Estimates, from a fitted model

# ML-estimated band gap [eV]; ML-estimated melting temperature [kelvins]; ML-estimated thermal conductivity [W m⁻¹ K⁻¹]; ML-estimated volume per atom [Å³]; ML-estimated energy of formation [eV/at.]
Cs2AgBiBr3I3, 2.05 800 0.298 39.7 -1.11
Ba2Mn2SSb2, 0.53 1500 1.51 30.0 -1.08
Cs2AgBi0.7Sb0.3Br6, 2.14 810 0.338 36.1 -1.25
Al0.9Cr0.1Se (No. 187), 1.73 1300 2.52 22.7 -0.86
MnAg2Te2, 0.90 1000 0.50 25.4 -0.27
Ba0.04Na2Eu0.96CdSb2, 0.65 1100 1.07 29.0 -0.71
CdS0.8O0.2, 2.16 1500 4.71 22.9 -0.84
K2Ga2Se5, 2.16 900 1.06 28.6 -1.00